Learned estimates of DFT results for known or invented materials (not first-principles results).

With ML-r2SCAN+rVV10 with HSE06 band edges, we obtain for S on Se's site in Ge2SeS (P-4m2) (in the growth that favours it most) (remark: further charges may be stable) an E_form (EF at midgap) of -0.07 eV. Calculations on an Ag-on-Ga antisite defect in orthorhombic AgGaS2 (Pna2_1) (under the most favorable growth conditions for the defect) with ML-r2SCAN with HSE06 band edges (remark: further charges may be stable) yield an E_form (EF at midgap) of 0.98 eV. Calculations on a Ga interstitial in cubic ZnAl2O4 (Fd-3m) with an ML model of the study of a defect (r2SCAN, against HSE06's band edges) (remark: further charges may be stable) yield a defect formation energy (DFE) with EF at the center of the band gap, under defect-favoring growth conditions of 4.74 eV. Calculations on an Au interstitial in triclinic C7H8O2S (P-1) (under the most favorable growth conditions for the defect) with ML-r2SCAN with HSE06 band edges (remark: further charges may be stable) yield an E_form (EF at midgap) of 2.67 eV. Calculations on S on O's site in PrInO3 (P63cm) (in the growth that favours it most) with ML-r2SCAN with HSE06 band edges (remark: further charges may be stable) yield an E_form (EF at midgap) of 1.86 eV. With ML-r2SCAN with HSE06 band edges, we obtain for N replacing O in tetragonal MgSb2O4 (P4_2/mbc) (under the most favorable growth conditions for the defect) (remark: further charges may be stable) an E_form (EF at midgap) of 2.57 eV. With ML-r2SCAN with HSE06 band edges, we obtain for P replacing N in triclinic HfGe2N4 (P1) (under the most favorable growth conditions for the defect) (remark: further charges may be stable) an E_form (EF at midgap) of 2.51 eV. Calculations on S vacancy in TlSc5S8 (C2/m) (in the growth that favours it most) with ML-r2SCAN with HSE06 band edges (remark: further charges may be stable) yield an E_form (EF at midgap) of 1.37 eV. With ML-r2SCAN with HSE06 band edges, we obtain for Zr on Sc's site in Sc2WO6 (P42/mnm) (in the growth that favours it most) (remark: further charges may be stable) an E_form (EF at midgap) of -0.75 eV. Calculations on a Li interstitial in hexagonal MgTe (P6_3/mmc) (under the most favorable growth conditions for the defect) with ML-r2SCAN+rVV10 with HSE06 band edges (remark: further charges may be stable) yield an E_form (EF at midgap) of 0.04 eV. Calculations on Al replacing Hf in hexagonal BaHfSi3O9 (P-6c2) (under the most favorable growth conditions for the defect) with ML-r2SCAN with HSE06 band edges (remark: further charges may be stable) yield an E_form (EF at midgap) of 0.37 eV. Calculations on Li replacing Ca in hexagonal Ca3Si2P4 (P-6m2) (under the most favorable growth conditions for the defect) with ML-r2SCAN with HSE06 band edges (remark: further charges may be stable) yield an E_form (EF at midgap) of 0.93 eV. With ML-r2SCAN with HSE06 band edges, we obtain for interstitial H in Mg3Nb6O11 (P-3m1) (in the growth that favours it most) (remark: further charges may be stable) an E_form (EF at midgap) of 0.68 eV. With ML-r2SCAN+rVV10 with HSE06 band edges, we obtain for a Te monovacancy in orthorhombic CsZnPuTe3 (Cmcm) (under the most favorable growth conditions for the defect) (remark: further charges may be stable) an E_form (EF at midgap) of 1.62 eV. With ML-r2SCAN with HSE06 band edges, we obtain for a Si-on-Cu antisite defect in tetragonal CuAlSi2As4 (P-42c) (under the most favorable growth conditions for the defect) (remark: further charges may be stable) an E_form (EF at midgap) of 1.92 eV. With ML-r2SCAN with HSE06 band edges, we obtain for F replacing S in trigonal Li4P2S6 (P-3m1) (under the most favorable growth conditions for the defect) (remark: further charges may be stable) an E_form (EF at midgap) of 1.38 eV.